Calculated results with some random noise added

Task: estimate the approximate r2SCAN result for diffusion of the Mg(Ir)-v(Ir) complex in cubic Ir (space group Fm-3m) (fcc).
Answer: migration barrier (in all three dimensions) 2.45 eV

Task: estimate the approximate r2SCAN result for diffusion of the Zn(Pt)-v(Pt) complex in cubic Pt (space group Fm-3m) (fcc).
Answer: migration barrier (in all three dimensions) 1.43 eV

Task: estimate the approximate r2SCAN result for Br(i) migration in cubic AlAs (space group F-43m) (zinc-blende, +1 charge state).
Answer: migration barrier (in all three dimensions) 1.36 eV

Q: What does approximate HSE06 give for diffusion of the P(Ge)-v(Ge) complex in cubic Ge (space group Fd-3m) (diamond-cubic, -1 charge state) (remark: At the lowest form or the saddle a carrier is only weakly bound, and spreads over much of the supercell)?
A: The migration barrier (in all three dimensions) is 1.01 eV.

Task: estimate the approximate HSE06 result for Ru(i) migration in rhombohedral Al2O3 (space group R-3c) (corundum, +1 charge state, unpaired electrons: 1).
Answer: migration barrier (within the (0 0 1) plane) 3.07 eV

Q: What does approximate HSE06 give for Ru(i) migration in cubic O3Y2 (space group Ia-3) (bixbyite, +2 charge state) (remark: At the highest saddle the closed shell isn't the lowest electronic state; If the spin changes on the way, to 2 unpaired electrons, the barrier in r2SCAN could be as low as 3.00 eV; If the spin changes on the way, to 2 unpaired electrons, the barrier in HSE06 could be as low as 3.08 eV; If the spin changes on the way, to 4 unpaired electrons, the barrier in r2SCAN in the smaller cell could be as low as 3.35 eV)?
A: The migration barrier (in all three dimensions) is 4.13 eV.

Q: What does approximate HSE06 give for Co migration by the interstitial mechanism in YOF (space group R-3m) (rhombohedral, charge +1, unpaired electrons: 2) (remark: In r2SCAN the search met a form with two or more host atoms on other elements' sites, 1.6 eV under the path's top)?
A: The migration barrier (within the (0 0 1) plane) is 1.71 eV.

Q: What does approximate r2SCAN give for Sb(i) migration in monoclinic O2Zr (space group P21/c) (monoclinic, -1 charge state)?
A: The migration barrier (within the (1 0 0) plane) is 1.44 eV.

Task: estimate the approximate HSE06 result for diffusion of the Al(La)-v(La) complex in trigonal La2O3 (space group P-3m1) (hexagonal, -3 charge state) (remark: The lowest form's or the saddle's largest moves, in the smaller cell and then in HSE06, add up to over 0.8 Å, so HSE06's value is less sure).
Answer: migration barrier (within the (0 0 1) plane) 1.82 eV

Task: estimate the approximate HSE06 result for diffusion of the W(Ti)-v(Ti) complex in tetragonal O2Ti (space group P42/mnm) (rutile, -2 charge state).
Answer: migration barrier (along [0 0 1]) 2.57 eV

Task: estimate the approximate r2SCAN result for Ge(i) migration in cubic SeZn (space group F-43m) (zinc-blende, neutral).
Answer: migration barrier (in all three dimensions) 0.74 eV

Q: What does approximate r2SCAN give for Ge(i) migration in hexagonal BeO (space group P63mc) (wurtzite, +4 charge state) (remark: In r2SCAN another form that isn't compact lies up to 0.2 eV below the one that the barrier counts from)?
A: The migration barrier (in all three dimensions) is 2.73 eV.

Q: What does approximate r2SCAN give for S migration by the interstitial mechanism in HfO2 (space group P21/c) (monoclinic, charge +2)?
A: The migration barrier (within the (1 0 0) plane) is 2.52 eV.

Task: estimate the approximate r2SCAN result for Ni(i) migration in cubic GaSb (space group F-43m) (zinc-blende, neutral).
Answer: migration barrier (in all three dimensions) 0.31 eV

Q: What does approximate r2SCAN give for Au migration by the interstitial mechanism in ZnO (space group P63mc) (wurtzite, charge +1)?
A: The migration barrier (in all three dimensions) is 1 eV.

Task: estimate the approximate HSE06 result for Zn(i) migration in orthorhombic F3Y (space group Pnma) (orthorhombic, +2 charge state).
Answer: migration barrier (along [0 1 0]) 1.8 eV

Q: What does approximate r2SCAN give for Mo(i) migration in hexagonal S2W (space group P63/mmc) (bulk 2H, neutral) (remark: r2SCAN's barrier changed by -0.24 eV from the smaller supercell to the larger, so it may not be converged in the cell's size; In r2SCAN, at the lowest form or the saddle, the supercell's whole layers have slid past each other by 0.3 Å, which one atom in a real crystal can't cause, so the real barrier may differ)?
A: The migration barrier (within the (0 0 1) plane) is 0.72 eV.

Task: estimate the approximate HSE06 result for Ca(i) migration in tetragonal O4SiZr (space group I41/amd) (zircon-type, +2 charge state).
Answer: migration barrier (along [0 0 1]) 0.37 eV

Q: What does approximate r2SCAN give for As(i) migration in tetragonal O3SrTi (space group I4/mcm) (tetragonal, +5 charge state)?
A: The migration barrier (in all three dimensions) is 1.64 eV.

Task: estimate the approximate r2SCAN result for Ge migration by the vacancy mechanism in Ru (space group P63/mmc) (hcp, on Ru's site, paired with a vacancy of Ru).
Answer: migration barrier (in all three dimensions) 1.88 eV

Task: estimate the approximate r2SCAN result for N(i) migration in cubic Cu2O (space group Pn-3m) (cuprite, -1 charge state) (remark: At the lowest form the closed shell isn't the lowest electronic state; In HSE06 the form with 2 unpaired electrons is 0.26 eV lower, and its own barrier is 1.32 eV).
Answer: migration barrier (in all three dimensions) 0.97 eV

Q: What does approximate HSE06 give for H migration by the interstitial mechanism in HfZrO4 (space group Pc) (ordered ferroelectric, charge +1)?
A: The migration barrier (within the (0 1 0) plane) is 0.86 eV.

Q: What does approximate r2SCAN give for diffusion of the Cu(Zr)-v(Zr) complex in cubic NZr (space group Fm-3m) (rock-salt)?
A: The migration barrier (in all three dimensions) is 3.35 eV.

Task: estimate the approximate HSE06 result for S migration by the vacancy mechanism in GeO2 (space group P3121) (α-quartz, on O's site, paired with a vacancy of O, charge 0) (remark: The program warned of excitonic_instability at the lowest form or on the highest hop, so an electronic state may not be the lowest; At the highest saddle the closed shell isn't the lowest electronic state).
Answer: migration barrier (along [0 0 1]) 4.51 eV

Task: estimate the approximate r2SCAN result for Ru(i) migration in cubic O3Sc2 (space group Ia-3) (bixbyite, +1 charge state, unpaired electrons: 1).
Answer: migration barrier (in all three dimensions) 2.17 eV

Task: estimate the approximate HSE06 result for He(i) migration in rhombohedral AlLaO3 (space group R-3c) (rhombohedral, neutral).
Answer: migration barrier (in all three dimensions) 0.64 eV

Task: estimate the approximate r2SCAN result for P migration by the interstitial mechanism in Si3N4 (space group P63/m) (β-phase, charge -1).
Answer: migration barrier (along [0 0 1]) 0.67 eV

Task: estimate the approximate r2SCAN result for F(i) migration in monoclinic GaInO4Zn (space group P2/m) (ordered crystalline, -1 charge state).
Answer: migration barrier (along [0 1 0]) 1.24 eV

Task: estimate the approximate HSE06 result for Sn(i) migration in cubic BN (space group F-43m) (zinc-blende, +2 charge state).
Answer: migration barrier (in all three dimensions) 7.26 eV

Q: What does approximate HSE06 give for Mg(i) migration in cubic CaF2 (space group Fm-3m) (fluorite-type, +2 charge state)?
A: The migration barrier (in all three dimensions) is 2.11 eV.

Q: What does approximate HSE06 give for N(i) migration in cubic TeZn (space group F-43m) (zinc-blende, -1 charge state) (remark: The final single points moved r2SCAN's barrier by +0.13 eV, so it depends on the k-points, or on which electronic state a run finds)?
A: The migration barrier (in all three dimensions) is 0.48 eV.

Q: What does approximate r2SCAN give for Sb(i) migration in cubic In2O3 (space group Ia-3) (bixbyite, +3 charge state) (remark: In r2SCAN a form with the displaced host atom further from the guest, or the host further rearranged, lies up to 0.4 eV below the lowest compact form)?
A: The migration barrier (in all three dimensions) is 1.31 eV.